Estimates, from a fitted model

# ML-estimated lattice constant a [ångströms]; ML-estimated Debye temperature Θ_D [K]; ML-estimated polycrystalline Young's modulus [GPa]; ML-estimated bulk modulus [GPa]; ML-estimated linear thermal expansion coefficient [10⁻⁶/K]
KTaN2 (R-3m): 3.409 384 188 122 13.0
SrAg₄As₁₁Sn (Im3̄, cubic): 9.36 233 71 60 15.3
SrNiMo₃O₈ (P6₃mc, hexagonal): 5.590 435 165 155 9.0
LuIr₃Si₂ (P6/mmm, hexagonal): 6.276 339 281 228 7.4
TaSiS₂ (P6₃/mmc, hexagonal): 3.372 333 136 98 8.4
P₀.₃Os₀.₇ (P6₃/mmc, hexagonal): 4.643 358 330 328 7.0
In₀.₉₈Bi₀.₀₂Gd₄S₈ (F4̄3m, cubic): 9.47 268 82 75 12.2
ScIr₂Sb₂ (I4/mmm, tetragonal): 7.42 235 135 143 9.6
Zr₅SiSn₃ (P6₃/mcm, hexagonal): 8.41 342 185 116 10.0
RbCa(FeP)4 (P4/mmm): 3.711 379 120 66 16.2
Er4Si12Fe (Im-3m): 8.50 455 177 108 11.7
CrP₀.₃Sb₀.₇ (P6₃/mmc, hexagonal): 4.074 362 159 96 11.5
TbRh6As4 (P-6m2): 7.13 310 176 175 11.3
Na₄SSi₃O₁₁ (P3̄c1, trigonal): 9.14 497 71 57 17.7
Re₄(Sb₂S)₃ (F4̄3m, cubic): 9.25 206 94 77 8.1
Ca₁.₄₂Er₀.₀₀₅F₁.₅₈ (Fm3̄m, cubic): 5.722 413 73 56 24.0
Si0.85Ge0.15O2 (P3221): 5.653 521 88 42.6 11.2
BaFe₂V₂O₈ (I4₁cd, tetragonal): 5.831 387 105 74 9.4
Pr₂CdCo₂ (P4/mbm, tetragonal): 7.67 208 62 61 12.8
LaDy₃WO₉ (P6₃, hexagonal): 8.86 393 174 146 8.1
Ce₃Sb (I4̄, tetragonal): 6.035 179 63 39.9 13.9
Er₂Au₇Pt₁₂ (P6̄, hexagonal): 7.50 216 155 207 10.6
PrGaSi (P6₃/mmc, hexagonal): 4.138 401 140 85 12.4
CaAu4Zn2 (I4/mmm): 7.98 190 81 107 18.3
Mg2AlAgTe4 (F-43m): 6.34 188 39.3 41.9 5.9
Ba₃PN (P6₃/mmc, hexagonal): 7.07 176 42.3 33.8 13.2
MnZnSnRu (Fm3̄m, cubic): 6.65 296 141 124 13.6
YCu₉Si₂ (P6₃/mmc, hexagonal): 7.99 372 170 130 14.7
HoCd₃P₃ (P6₃/mmc, hexagonal): 4.213 273 90 66 10.8
K₄Au₆O₅ (P31m, trigonal): 8.25 162 35.3 34.8 25.1
Cu₀.₃₂CdIn₂.₆₈Se₄ (F4̄3m, cubic): 8.04 190 45.6 48.0 11.5
Mn₂FeNi (F4̄3m, cubic): 3.994 410 168 115 13.8